Machine-learning estimates, not calculations

monoclinic gallium oxide, Ta-H pair (Ta_Ga–Hᵢ) / estimated HSE06 / Eb for (Ta_Ga-Hᵢ)²⁺ from Ta_Ga⁺ + Hᵢ⁺ (positive if bound) -0.37 eV
rutile SnO2 (space group P42/mnm), Zn on Sn's site next to interstitial Fe / ML-HSE06 / Eb for (Zn_Sn-Feᵢ)⁺ from Zn_Sn⁻ + Feᵢ²⁺ (positive if bound) 3.2 eV
ceria (CeO₂), Zn-N pair (Zn_Ce–Nᵢ) / ML-predicted HSE06 / Eb for (Zn_Ce-Nᵢ)²⁻ from Zn_Ce²⁻ + Nᵢ⁰ (positive if bound) 0.88 eV
diamond cubic silicon, Na-Ni pair (Naᵢ–Niᵢ) / ML-HSE06 / Eb for neutral defects (positive if bound) 0.06 eV
cubic boron arsenide, F-Si pair (F_As–Si_As) / ML-estimated HSE06 / Eb for (F_As-Si_As)⁻ from F_As⁰ + Si_As⁻ (positive if bound) 0.38 eV
c-indium oxide, As-Ga pair (As_In–Ga_In) / ML-HSE06 / Eb for Fermi level at the host's own trapped hole's level (positive if bound) 0.04 eV
HfO2 (space group P21/c), N migration by the interstitial mechanism, monoclinic, charge +3 / surrogate r2SCAN / migration barrier 1.9 eV
4H-silicon carbide, Al-N pair (Al_Si–Nᵢ) / ML-estimated HSE06 / Eb for (Al_Si-Nᵢ)⁺ from Al_Si⁰ + Nᵢ⁺ (positive if bound) 1.39 eV